Machine-learning estimates, not calculations

Y<sub>2</sub>C<sub>3</sub> (110) grown on cubic CsPbBr<sub>3</sub> (100) by estimated r2SCAN+rVV10 (remark: this method failed a lab check: work of separation) -> work of separation W<sub>sep</sub> 1.32 J/m^2
HfW<sub>2</sub> (111) grown on Cs<sub>2</sub>GeF<sub>6</sub> (111) by estimated r2SCAN+rVV10 (remark: this method failed a lab check: work of separation) -> work of separation W<sub>sep</sub> 0.96 J/m^2
LaRh (010) grown on GaAs (110) by estimated r2SCAN+rVV10 (remark: this method failed a lab check: work of separation) -> work of separation W<sub>sep</sub> 1.37 J/m^2
P63/mcm Hf5Al3N(0001) on P-3m1 NiTe2(0001) by estimated r2SCAN+rVV10 -> work of separation W<sub>sep</sub> 2.27 J/m^2
Na<sub>2</sub>HgO<sub>2</sub> (110) grown on ZnSe (110) by estimated r2SCAN+rVV10 -> work of separation W<sub>sep</sub> 0.48 J/m^2
bcc W (111) grown on V<sub>2</sub>GaC (0001) by estimated r2SCAN+rVV10 -> work of separation W<sub>sep</sub> 4.73 J/m^2
Nb<sub>5</sub>N<sub>6</sub> (10-10) grown on Au (111) by estimated r2SCAN+rVV10 -> work of separation W<sub>sep</sub> 2.71 J/m^2
Sb(0001) on ZnO(11−20) (wurtzite structure) by estimated r2SCAN+rVV10 (remark: this method failed a lab check: a work of adhesion's change between two substrates) -> work of separation W<sub>sep</sub> 0.55 J/m^2
TaNi<sub>3</sub> (100) grown on Sr<sub>2</sub>Sn (001) by estimated r2SCAN+rVV10 (remark: this method failed a lab check: work of separation) -> work of separation W<sub>sep</sub> 2.02 J/m^2
ErMg (100) grown on NiAl (110) by estimated r2SCAN+rVV10 -> work of separation W<sub>sep</sub> 2.79 J/m^2
PdCu<sub>3</sub> (100) grown on MgBr<sub>2</sub> (0001) by estimated r2SCAN+rVV10 (remark: this method failed a lab check: work of separation) -> work of separation W<sub>sep</sub> 0.35 J/m^2
Cr<sub>3</sub>C<sub>2</sub> (001) grown on In (101) by estimated r2SCAN+rVV10 -> work of separation W<sub>sep</sub> 2.61 J/m^2
P63/mcm Ti5Si3(10-10) on Fm-3m Rb2TeCl6(110) by estimated r2SCAN+rVV10 (remark: this method failed a lab check: work of separation) -> work of separation W<sub>sep</sub> 2.49 J/m^2
Fe<sub>4</sub>N (111) grown on RuGa<sub>2</sub> (001) by estimated r2SCAN+rVV10 (remark: this method failed a lab check: work of separation) -> work of separation W<sub>sep</sub> 3.99 J/m^2
Pm-3m TiRu(100) on P63/mmc Co(10-10) by estimated r2SCAN+rVV10 -> work of separation W<sub>sep</sub> 4.74 J/m^2
TmTl (111) grown on YB<sub>2</sub> (10-10) by estimated r2SCAN+rVV10 -> work of separation W<sub>sep</sub> 3.25 J/m^2
Sc(0001) on TaC(110) (rock salt structure) by estimated r2SCAN+rVV10 (remark: this method has passed no lab check, and failed one on pairs that react) -> work of separation W<sub>sep</sub> 5.03 J/m^2
R-3m PtCoO2(01-12) on P63/mmc BaAgSb(0001) by estimated r2SCAN+rVV10 (remark: this method failed a lab check: work of separation) -> work of separation W<sub>sep</sub> 0.84 J/m^2
BaS<sub>3</sub> (001) grown on CaIn<sub>2</sub>P<sub>2</sub> (0001) by estimated r2SCAN+rVV10 -> work of separation W<sub>sep</sub> 1.14 J/m^2
bcc W (100) grown on MgV<sub>2</sub>O<sub>6</sub> (001) by estimated r2SCAN+rVV10 (remark: this method failed a lab check: work of separation) -> work of separation W<sub>sep</sub> 2.84 J/m^2
P-6m2 TaN(10-10) on Fm-3m Ca(110) by estimated r2SCAN+rVV10 -> work of separation W<sub>sep</sub> 1.74 J/m^2
ZrN (100) grown on ErSb (100) by estimated r2SCAN+rVV10 -> work of separation W<sub>sep</sub> 1.32 J/m^2
Ti<sub>5</sub>Se<sub>4</sub> (100) grown on Ca<sub>3</sub>AsN (100) by estimated r2SCAN+rVV10 (remark: this method failed a lab check: work of separation) -> work of separation W<sub>sep</sub> 0.5 J/m^2
CdSnP<sub>2</sub> (110) grown on InGaP<sub>2</sub> (100) [zincblende (110)] by estimated r2SCAN+rVV10 -> work of separation W<sub>sep</sub> 1.75 J/m^2
YP (100) grown on Rh (111) by estimated r2SCAN+rVV10 -> work of separation W<sub>sep</sub> 2.91 J/m^2
TiB<sub>2</sub> (0001) grown on ZnF<sub>2</sub> (100) by estimated r2SCAN+rVV10 (remark: this method failed a lab check: work of separation) -> work of separation W<sub>sep</sub> 3.46 J/m^2
P6/mmm HfB2(10-11) on Fd-3m LaNi2(111) by estimated r2SCAN+rVV10 -> work of separation W<sub>sep</sub> 3.03 J/m^2
Fd-3m Si(100) on Pna21 CdP2(100) by estimated r2SCAN+rVV10 -> work of separation W<sub>sep</sub> 1.68 J/m^2
SrSn (001) grown on Hf<sub>3</sub>Al<sub>3</sub>C<sub>5</sub> (0001) by estimated r2SCAN+rVV10 -> work of separation W<sub>sep</sub> 1.76 J/m^2
VP (10-10) grown on NaN<sub>3</sub> (11-20) by estimated r2SCAN+rVV10 (remark: this method failed a lab check: work of separation) -> work of separation W<sub>sep</sub> 0.27 J/m^2
R3m NiS(02-21) on F-43m SiGe(110) by estimated r2SCAN+rVV10 (remark: this method failed a lab check: work of separation) -> work of separation W<sub>sep</sub> 1.86 J/m^2
Fm-3m LaS(100) on P-3m1 BaMg2Sb2(0001) by estimated r2SCAN+rVV10 (remark: this method failed a lab check: work of separation) -> work of separation W<sub>sep</sub> 0.97 J/m^2